Estimates, from a fitted model

Columns: ML-estimated elastic modulus E [GPa]; ML-estimated bulk modulus B [GPa]; ML-estimated melting point [K]; ML-estimated highest optical phonon frequency [cm-1]
Gd-Y-Ni compound Gd0.1Y0.9Ni3 | 150 133 1600 287
ZnAgAsO4 | 47 63 1100 871
CrSbS4 | 59 37.0 1000 419
Zr2MoC3 (zirconium molybdenum carbide) | 430 247 3100 662
Gd2CaFe2O7 (gadolinium calcium iron oxide) | 190 167 2000 679
MgSi2 | 80 63 1100 412
Hf0.7Nb0.3B2 (hafnium niobium boride) | 556 260 3600 839
As5Ti6 | 190 124 2000 337
C4CuInN4 | 13 33.2 620 2178
Ta0.64Fe0.36 | 260 232 2100 299
orthorhombic KTb2Ag3Te5 (potassium terbium silver telluride) (Cmcm, orthorhombic) | 46 37.0 1200 167
cubic La0.83Sr0.17B6 (lanthanum strontium boride) (Pm-3m, cubic) | 300 169 2900 1180
Ge8Li5 | 76 52 840 349
SrGe3.67Ag0.33 | 77 55 980 241
Ta0.2V0.8C (tantalum vanadium carbide) | 470 297 3100 733
CaCo3 | 110 93 1300 286